SnZr3O8 in Immm, neutral Zr vacancy, Zr-rich; ML-DFT-r2SCAN; E_f 16.39 eV
AgCuWTe4 in I222; ML-r²SCAN+rVV10; mh* 0.67 m_0
MgIr2 on Si(001), with segregated In; ML-r²SCAN with HSE06 band edges (remark: this method failed a lab check); n-SBH 0.59 eV
Mg3ZnO4 in Cm, Sc interstitial; an ML model of the study of a defect (r²SCAN, against HSE06's band edges) (remark: further charges may be stable); defect formation energy for a midgap Fermi level, minimized over the allowed atomic chemical potentials 2.85 eV
MnFeTeO6 in P-31c; ML-r²SCAN+U (remark: without LO-TO splitting); highest-frequency Γ mode without LO–TO splitting 692 cm-1
Te24ZrSb7Se48 in P1, (1-21) surface; ML-r²SCAN+rVV10; specific surface energy 0.23 J m-2
K5PuO6 in C2/m; ML-r²SCAN+U; conduction-band effective mass 27.4 m_0
InSbTe3 in R3m, (10-110) slab; ML-r²SCAN+D4; specific surface energy 0.29 J m-2